Machine-learning estimates for known or invented materials (not simulated directly)

| Formula | Space group | System | Theory | Remark | Result |
|---|---|---|---|---|---|
| monoclinic In6GaSi2 | C2/m | - | ML-r²SCAN | - | plasma frequency 6.43 eV |
| Pmn21 Ag3PS4(010) on I222 Ag2BaSnSe4(001), fit 3 | - | - | ML-r2SCAN+rVV10 | this method failed a lab check | work of separation 0.42 J/m² |
| triclinic Ta2Ge2C2O15 | P-1 | - | ML-HSE06 | - | electronic permittivity 3.06 |
| HgCdTe2 (100) (P-4m2) [zincblende (110)]/CaZrO3 (001) (Pnma) interface | - | - | ML-r2SCAN+rVV10 with HSE06 band edges | - | valence offset (film less substrate) 2.63 eV |
| tetragonal CoPd3 | I4/mmm | - | ML-r²SCAN | - | plasma frequency 5.51 eV |
| YRhMg | Cmcm | Y migration by the vacancy mechanism, path: the easiest | ML-r2SCAN on a learned potential's paths | - | migration barrier 1.08 eV |
| tetragonal Li22BeCl24 | P-42m | - | ML-r²SCAN | - | hole mass 4.0 m_e |
| rhombohedral Sr6CaHf(BO3)6 | R-3 | Si atom occupying a B lattice site (Si_B) | ML-r2SCAN with HSE06 band edges | further charges may be stable | transition level above valence band (0/-1) 4.76 eV |
| Ta2O5 (100) (C2/c) on Te2O5 (001) (P21) | - | - | ML-r2SCAN+rVV10 | this method failed a lab check | work of separation 1.34 J/m² |
| rhombohedral LiCrSe2 | R3m | - | ML-r2SCAN+rVV10 | - | mean electron effective mass 0.81 m_e |
| monolayer PtS2 on TaC(100) | - | - | ML-r2SCAN+rVV10 | - | unrelaxed work of separation 1.27 J/m² |
| K2LiRhCl6 | P-3m1 | - | ML-r2SCAN+rVV10 | - | mean electron effective mass 1.55 m_e |
| CuS on top of AlAs (001) | - | - | ML-r²SCAN | - | interface energy 0.16 J/m² |
| Pnma Na2S5(110) on F-43m ZnSe(110) | - | - | ML-r2SCAN+rVV10 with HSE06 band edges | - | valence offset (film less substrate) -0.19 eV |
| a-ZrO2/AlIn interface | - | - | ML-r²SCAN | a learned potential made the glass | unrelaxed work of separation 1.45 J/m² |
| Mg4CuAgRh | P-4m2 | (111) surface | ML-RPBE | - | adsorption energy of OH by RPBE -1.23 eV |
| a-HfO2/Zn3Co interface | - | - | ML-r²SCAN | a learned potential made the glass; this method failed a lab check | effective work function 3.76 eV |
| KTl3Br4 | Cmmm | - | ML-r2SCAN+rVV10 | - | mean electron effective mass 0.37 m_e |
| Lu2O3 | R-3c | O migration by the vacancy mechanism, charge: -2, path: the easiest | ML-HSE06 on a learned potential's paths | - | migration barrier 1.16 eV |
| Pr3Al3Co11Pt3 | I4/mmm | - | ML-r²SCAN | - | formation energy -0.36 eV/atom |
| cubic NH3 | P213 | C atom occupying a N lattice site (C_N), at the chemical potential limit most favorable to the defect | ML-r2SCAN with HSE06 band edges | further charges may be stable | formation energy with Fermi level in mid gap 1.92 eV |
| junction between β-Ga1.5Al0.5O3 and β-Al0.5In0.25Ga1.25O3, coherently strained to (001)-oriented β-AlGaO3 | - | - | an ML model of a dielectric-dependent hybrid + SOC | this method failed a lab check | electron barrier from the first layer into the second -0.27 eV |
| rhombohedral Mg2Co3HgS8 | R-3m | - | ML-r²SCAN | - | bulk modulus 91 GPa |
| orthorhombic Gd6Sc2MnTe9 | Immm | - | ML-r²SCAN | - | formation energy -1.45 eV/atom |
| trigonal Be6Al2O9 | P-31m | - | ML-evGW0 | - | predicted band gap 10.54 eV |
| KBr (110) (Fm-3m)/La2Hf2O7 (110) (Fd-3m) interface | - | - | ML-r2SCAN+rVV10 with HSE06 band edges | - | valence offset (film less substrate) 0.05 eV |
| amorphous SiO2/HfO2 with a mixed-oxide dipole layer (50% Ga, 50% V) | - | - | ML-r²SCAN | a learned potential made the glass; this method failed a lab check; the HfO2 is largely crystalline | threshold shift -0.018 V |
| rhombohedral Fe3Sn2 | R-3m | - | ML-GGA-PBEsol | - | phonon-limited resistivity at 300 K 47 μΩ cm |
| Na40TiGa7O32 | Cm | - | ML-r2SCANh | - | predicted band gap 1.20 eV |
| monoclinic LuZrPS5 | Pm | - | ML-r²SCAN | - | electronic permittivity by r2SCAN 6.69 |
| PbSe (111) (Fm-3m)/Ge (110) (Fd-3m) interface, fit 2 | - | - | ML-r2SCAN+rVV10 with HSE06 band edges | - | valence offset (film less substrate) -0.31 eV |
| monoclinic Zr3MoN6 | P2/c | - | ML-HSE06 | - | predicted band gap 1.76 eV |